Learned estimates of DFT results for materials that may not exist (not simulated directly):

According to ML-r²SCAN+rVV10 with HSE06 band edges, P212121 BaGeO3(001) on P-421m AgYbTe2(100) has a valence-band edge of BaGeO<sub>3</sub> above that of AgYbTe<sub>2</sub> of -2.93 eV. At the ML-HSE06 with spin–orbit coupling level, In<sub>0.3125</sub>Al<sub>0.6875</sub>As<sub>0.375</sub>Sb<sub>0.625</sub>/CdTe<sub>0.375</sub>S<sub>0.625</sub>, (001) orientation, at the in-plane lattice constant of ZnTe (remark: this method failed a lab check) shows a valence-band edge of In<sub>0.3125</sub>Al<sub>0.6875</sub>As<sub>0.375</sub>Sb<sub>0.625</sub> above that of CdS<sub>0.625</sub>Te<sub>0.375</sub> of 0.75 eV.